The (1 0 0) surface plane of Se₂As in C2, No. 5 (from the bulk band edges) was studied in ML-HSE, where its valence band maximum below the vacuum level equals 5.54 eV.
Within ML-GGA-PBEsol, YRh5 in P4/nmm is found to have an electron-phonon resistivity at 300 K of 30.1 μΩ-cm.
Within ML-r²SCAN, Be4B on N-terminated diamond(001) is found to have an areal energy density of the interface of 1.89 J/m².
LiFeSeS in I2₁2₁2₁, No. 24 was studied in ML-r2SCAN and r2SCAN+rVV10, where its electronic dielectric constant equals 6.74.
Within ML-r2SCAN+rVV10, amorphous Hf₀.₆₈Al₀.₁₆Si₀.₁₆O₁.₉₂ (remark: a learned potential made the glass) is found to have a formation energy of -3.52 eV/atom.
a Cr(110) coating on rock salt-type NaCl(001) was studied in ML-r2SCAN+rVV10 (remark: this method failed a lab check), where its work of separation equals 0.45 J/m².
Within ML-RPBE, the (1 0 1̄) surface plane of MnGe₂ in C2/m, No. 12 is found to have an electron work function of 4.28 eV.
Within ML-r2SCAN+rVV10, the (0001) surface plane of Al₆Nb₅ in R3̄m, No. 166 is found to have a surface formation energy of 2.03 J/m².
the GaAs₀.₆₈₇₅Sb₀.₃₁₂₅–GaAs₀.₃₁₂₅P₀.₄₃₇₅Sb₀.₂₅ heterointerface grown on GaAs(001) was studied in ML-HSE06 + SOC (remark: this method failed a lab check), where its valence band offset ΔEv (positive if lower in GaAs₀.₃₁₂₅P₀.₄₃₇₅Sb₀.₂₅) equals 0.30 eV.
Within ML-HSE06 + SOC, the In₀.₅Ga₀.₅As–In₀.₁₈₇₅Al₀.₈₁₂₅As₀.₅₆₂₅Sb₀.₄₃₇₅ heterointerface grown on GaAs(110) (remark: this method failed a lab check) is found to have a conduction band offset ΔEc (positive if lower in In₀.₅Ga₀.₅As) of 0.22 eV.
Within ML-r²SCAN, amorphous Mo43Hf36Ta15Sr6 oxynitride with 32% N (remark: a learned potential made the glass) is found to have a DC dielectric constant of 21.0.
Within ML-r²SCAN, Y2Cu3Zn8Pd6 in R-3m is found to have an electron-phonon resistivity at 300 K of 20.0 μΩ-cm.
Ca6Mg7H26 in C2/m was studied in ML-r²SCAN, where its E_f equals -0.42 eV/atom.
a Ba₂ZnO₃(001)/NdOCl(001) junction was studied in ML-r2SCAN+rVV10 (remark: this method failed a lab check), where its work of separation equals 0.65 J/m².
CsCu₂PS₄ in Pmn2₁, No. 31 was studied in ML-r²SCAN (remark: without LO-TO splitting), where its maximum zone-center phonon frequency (no LO-TO splitting) equals 536 cm^-1.
gadolinium oxide fluoride in P4/nmm, No. 129 was studied in ML-r²SCAN (remark: without LO-TO splitting), where its maximum zone-center phonon frequency (no LO-TO splitting) equals 518 cm^-1.
Within ML-r2SCAN+rVV10 with HSE06 band edges, N on Sb's site in Ba2GeSb4S10 in P42/mbc (remark: further charges may be stable) is found to have a (0/-1) CTL above the VBM of 1.11 eV.
The (1 1 1) surface plane of elpasolite Rb₂NaFeF₆ (from the bulk band edges) was studied in ML-HSE, where its valence band maximum below the vacuum level equals 6.82 eV.
Within ML-r²SCAN, Ti₃RhN in P6̄2m, No. 189 is found to have an E_f of -1.17 eV/atom.
Fm-3m SrF2(110) on P6/mmm TaB2(10-11) was studied in ML-r2SCAN+rVV10 (remark: this method failed a lab check), where its work of separation equals 0.72 J/m².
CsAgZrO₃ in Cc, No. 9 was studied in ML-HSE, where its estimated bandgap energy equals 4.04 eV.
Within ML-r²SCAN, amorphous silicon calcium boron oxynitride (Ca/(Si+Ca+B) = 0.08, B/(Si+Ca+B) = 0.04, N/(N+O) = 0.35) (remark: a learned potential made the glass) is found to have a DC dielectric constant of 6.10.
amorphous Sb39Te30S18Se13 was studied in ML-r2SCAN+rVV10 (remark: a learned potential made the glass), where its gravimetric density equals 5.28 g/cm³.
Within ML-r2SCAN with HSE06 band edges, the point defect Vac_O in Ca₃HfZrO₇ in P2₁, No. 4 (remark: further charges may be stable) is found to have a (+1/0) CTL above the VBM of 4.51 eV.